crystal  method  electron Schottky barrier [eV]
K (110)/LaScO3 (010) interface  ML-r2SCAN+rVV10 with HSE06 band edges  2.0
CuZn (110)/Al2SiO5 (101) interface  ML-r2SCAN+rVV10 with HSE06 band edges  2.8
W (110)/AlF3 (10−10) interface  ML-r2SCAN+rVV10 with HSE06 band edges  3.4
Au (111)/CaZrO3 (001) interface  ML-r2SCAN+rVV10 with HSE06 band edges  2.7
Co (0001)/β-silicon nitride-type Si3N4 (10−10) interface  ML-r2SCAN+rVV10 with HSE06 band edges  3.6
Ag (001)/LiCl (110) interface  ML-r2SCAN+rVV10 with HSE06 band edges  3.7
Pt(001) on BaO-ended BaZrO3(001) (cubic perovskite structure)  ML-r2SCAN+rVV10 with HSE06 band edges  2.1
Au (001)/Sr-terminated SrHfO3 (010) interface  ML-r2SCAN+rVV10 with HSE06 band edges  3.4
CuPd (110)/rutile-type GeO2 (101) interface  ML-r2SCAN+rVV10 with HSE06 band edges  0.8
Pb(111) on YF3(001) (β-YF3 structure)  ML-r2SCAN+rVV10 with HSE06 band edges  4.2
Cu (001)/quartz-type SiO2 (0001) interface  ML-r2SCAN+rVV10 with HSE06 band edges  2.3
Ni(001) on CaTiO3(100) (orthorhombic perovskite structure)  ML-r2SCAN+rVV10 with HSE06 band edges  0.2
Al3Sc (111)/diamond-type C (111) interface  ML-r2SCAN+rVV10 with HSE06 band edges  3.9
Pt (111)/zinc blende-type BN (110) interface  ML-r2SCAN+rVV10 with HSE06 band edges  3.3
Pt3Sn(111) on Sr-ended SrHfO3(101) (orthorhombic perovskite structure)  ML-r2SCAN+rVV10 with HSE06 band edges  2.9
Ni (111)/MgTiO3 (10−14) interface  ML-r2SCAN+rVV10 with HSE06 band edges  1.3
CuAu (101)/Li2SiO3 (100) interface  ML-r2SCAN+rVV10 with HSE06 band edges  3.9
Cr (110)/rutile-type GeO2 (101) interface  ML-r2SCAN+rVV10 with HSE06 band edges  0.4
Zr (0001)/Si-terminated La2SiO5 (010) interface  ML-r2SCAN+rVV10 with HSE06 band edges  1.5
Al (111)/PbWO4 (001) interface  ML-r2SCAN+rVV10 with HSE06 band edges  1.0
Al(111) on Bi2O3(−101) (bismite structure)  ML-r2SCAN+rVV10 with HSE06 band edges  1.1
Tl (0001)/MoO3 (100) interface  ML-r2SCAN+rVV10 with HSE06 band edges  0.4
Ni(111) on PbF2(110) (fluorite structure)  ML-r2SCAN+rVV10 with HSE06 band edges  2.4
TiN(001) on Mg-ended KMgF3(001) (cubic perovskite structure)  ML-r2SCAN+rVV10 with HSE06 band edges  2.9
Pd (111)/zinc blende-type SiC (110) interface  ML-r2SCAN+rVV10 with HSE06 band edges  0.9
Sn (100)/rutile-type GeO2 (101) interface  ML-r2SCAN+rVV10 with HSE06 band edges  0.6
Ga (010)/LiYF4 (101) interface  ML-r2SCAN+rVV10 with HSE06 band edges  4.1
Cu(111) on MgAl2O4(001) (spinel structure)  ML-r2SCAN+rVV10 with HSE06 band edges  3.4
Re (0001)/corundum-type In2O3 (01−12) interface  ML-r2SCAN+rVV10 with HSE06 band edges  -0.3
Pt3Sn (111)/BaF2 (111) interface  ML-r2SCAN+rVV10 with HSE06 band edges  4.0
Ce (111)/tetragonal zirconia-type HfO2 (101) interface  ML-r2SCAN+rVV10 with HSE06 band edges  1.6
TiN(001) on HfO2(101) (tetragonal zirconia structure)  ML-r2SCAN+rVV10 with HSE06 band edges  1.6